Machine-learning estimates, not calculations

Task: estimate the estimated HSE06 result for a complex of Sc on the Ga site and Cd on the Ga site in β-Ga₂O₃ in #12.
Answer: binding energy (positive if they attract) (between neutral defects) 0.07 eV

Q: What does surrogate HSE06 give for a complex of interstitial Cl and Nb on the Al site in w-AlN?
A: The binding energy (positive if they attract) (Nb_Al(+2) + Cl_i(+1) → Nb_Al–Cl_i(+3)) is -0.83 eV.

Task: estimate the surrogate HSE06 result for a complex of interstitial C and Nb on the Hf site in monoclinic HfO₂.
Answer: binding energy (positive if they attract) (Nb_Hf(+1) + C_i(0) → Nb_Hf–C_i(+1)) 0.58 eV

Q: What does ML-HSE06 give for a complex of P on the C site and As on the C site in 4H-SiC?
A: The binding energy (positive if they attract) (As_C(+1) + P_C(+1) → As_C–P_C(+2)) is -0.5 eV.

Q: What does estimated HSE06 give for interstitial Co next to interstitial Cu in diamond cubic Si in Fd-3m?
A: The binding energy (positive if they attract) (Co_i(0) + Cu_i(0) → Co_i–Cu_i(0)) is 0.64 eV.

Q: What does ML-predicted HSE06 give for a complex of interstitial Li and Hf on the Ga site in wurtzite GaN?
A: The binding energy (positive if they attract) (Hf_Ga(+1) + Li_i(+1) → Hf_Ga–Li_i(+2)) is -0.39 eV.

Task: estimate the surrogate HSE06 result for a complex of interstitial Li and P on a lattice site in diamond-cubic Ge in #227.
Answer: binding energy (positive if they attract) (Fermi level at the valence band's top) -0.38 eV

Q: What does ML-predicted HSE06 give for a complex of Cl on the Se site and B on the W site in 2H-WSe₂?
A: The binding energy (positive if they attract) (B_W(-3) + Cl_Se(+1) → B_W–Cl_Se(-2)) is 1.81 eV.

Task: estimate the ML-HSE06 result for interstitial Cr next to interstitial Na in C in Fd-3m.
Answer: binding energy (positive if they attract) (Cr_i(-1) + Na_i(+1) → Cr_i–Na_i(0)) 2.46 eV

Task: estimate the estimated HSE06 result for a complex of a missing Al atom and Ge on the Al site in theta-Al₂O₃.
Answer: binding energy (positive if they attract) (Ge_Al(+1) + v_Al(-2) → Ge_Al–v_Al(-1)) 1.09 eV

Q: What does ML-HSE06 give for O on As's site next to interstitial Li in zinc-blende GaAs in F-43m?
A: The binding energy (positive if they attract) (Fermi level at mid-gap) is 0.29 eV.

Task: estimate the estimated HSE06 result for a complex of P on the O site and antisite In on the O sublattice in InGaZnO₄ in #10 (ordered alloy).
Answer: binding energy (positive if they attract) (In_O(0) + P_O(-1) → In_O–P_O(-1)) 1.23 eV